# ML estimates for real and hypothetical materials (not first-principles results)

When ZrSnTeO₅ in C2/c, #15 is calculated with ML-r2SCAN+rVV10, the phonon cutoff frequency is 751 1/cm.
When Sr₃MgCoO₆ in C2/c, #15 is calculated with ML-r2SCAN+U, the phonon cutoff frequency is 628 1/cm.
We ran ML-r²SCAN on La₈MnRuO₁₆ in P6₃mc, #186 and found that its phonon cutoff frequency is 678 1/cm.
We ran ML-r2SCAN+rVV10 on YSb₇Te₁₂ in C2/m, #12 and found that its phonon cutoff frequency is 184 1/cm.